{"compound": "orthorhombic In2IrAl", "space_group": "Cmcm, #63", "system": "(1 0 0) slab", "method": "ML-r²SCAN", "work function [eV]": 4.20}
{"compound": "ThPt2Si2", "space_group": "P4/nmm", "system": "(103) surface", "method": "ML-r²SCAN", "work function [eV]": 4.05}
{"compound": "rhombohedral SnMg8Au6", "space_group": "R-3, #148", "system": "(11-23) slab", "method": "ML-r²SCAN", "work function [eV]": 3.89}
{"compound": "tetragonal trititanium aluminide (Ti3Al)", "space_group": "P42/n, #86", "system": "(1 3 0) slab", "method": "ML-r2SCAN+rVV10", "work function [eV]": 3.96}
{"compound": "PrVRu2", "space_group": "Fm-3m", "system": "(110) surface", "method": "ML-r2SCAN+rVV10", "work function [eV]": 3.36}
{"compound": "rhombohedral zirconium (Zr)", "space_group": "R-3m, #166", "system": "(01-12) slab", "method": "ML-r2SCAN+D4", "work function [eV]": 3.62}
{"compound": "cubic SnNi3O", "space_group": "Pm-3m, #221", "system": "(1 1 0) slab", "method": "ML-r²SCAN", "work function [eV]": 4.62}
{"compound": "SbPd2", "space_group": "Immm", "system": "(130) surface", "method": "ML-r²SCAN", "work function [eV]": 4.66}